The numbers that follow are not calculations or measurements: all are machine-learned estimates of what the specified method would give. Some random noise has been added.

Property: work of adhesion (energy per area to part the interface into relaxed surfaces, leaving the impurity where the energy is lower); system: an interface holding 3.4 O atoms per square nanometre between Cu(111) and HfO2(-111) (baddeleyite structure) (remark: this method failed a lab check: a work of adhesion's change between two substrates); ML-predicted r2SCAN+rVV10 value: 1.71 J/m2.
ML-predicted r2SCAN+rVV10 predicts the relaxed separation work for a layer of Pd(111) on a substrate of HfO2(210) (polar orthorhombic hafnia structure) with F at an areal density of 7.0 nm^-2 sandwiched between them (remark: this method failed a lab check: a work of adhesion's change between two substrates) to be 1.6 J/m².
If you need the work of adhesion (energy per area to part the interface into relaxed surfaces, leaving the impurity where the energy is lower) for the interface between Pt3Sn(111) and V-ended VB2(0001) (aluminium diboride structure) containing F impurities at 1.2e15 cm⁻² (remark: not checked against measurements), ML-predicted r2SCAN gives about 0.3 J/m2.
Here the work of separation after relaxation for Au(111) on PdSi(111) (MnP structure) with 9.0e14 atoms/cm² of O between them (remark: not checked against measurements) is given by ML-predicted r2SCAN as 0.50 J/m².
When the Pt(001)/lithium niobate-type LiTaO3(10-10) stack with 5.7 atoms/nm² of N between the layers (remark: not checked against measurements) is treated with ML-predicted r2SCAN, the relaxed work of adhesion is 0.3 J/m2.
The ML-predicted r2SCAN result for the relaxed separation work (lower of the values for leaving the impurity on the film or on the substrate) of Ag(111) on α-cristobalite-type SiO2(001) with an amount of S equivalent to 0.20 ML trapped beneath the film (remark: not checked against measurements) is 1.4 J/m².
In the ML-predicted r2SCAN description of Nb(110) in contact with Ti-ended Mn5Si3-type Ti5Si3(0001) across an interface containing 1/4 ML of F (remark: not checked against measurements), the interfacial work of separation is 2.0 J/m².
The ML-predicted r2SCAN prediction for the work of separation of an interface holding C at 11.9 atoms per nm² between Ni(111) and ZrSiO4(101) (zircon structure) (remark: not checked against measurements) is 0.4 J/m².
ML-predicted r2SCAN+rVV10 | an interface holding F at a dose of 6.2e14 cm^-2 between TiN(001) and AlF3(01-12) (rhombohedral trifluoride structure) (remark: this method failed a lab check: a work of adhesion's change between two substrates) | relaxed separation work | about 1.0 J/m2
